# Approximate values from a learned model for known or invented materials (not simulated directly)

[ML-DFT (r2SCAN)] crystalline Zr3NbN4 on amorphous ZrO2, interfacial oxygen 7 nm⁻² (remark: a learned potential made the glass; this method failed a lab check): effective work function (EWF) = 4.38 eV
[ML-HSE06 + spin-orbit coupling] interface of AlAs with Zn0.6875Cd0.3125S0.8125Se0.1875, pseudomorphic on Si0.6875Ge0.3125(001) (remark: this method failed a lab check): VBO (AlAs relative to Zn0.6875Cd0.3125S0.8125Se0.1875) = 0.98 eV
[ML-r2SCAN+rVV10] 1L WSi2N4 in contact with Pt3Sn(111): unrelaxed work of adhesion = 0.48 J/m^2
[ML-r2SCAN with HSE06 band edges] Ge2PtC3 [P63mc], substitutional Nb impurity at the Pt site (remark: further charges may be stable): acceptor ionization energy (0/-) = 1.10 eV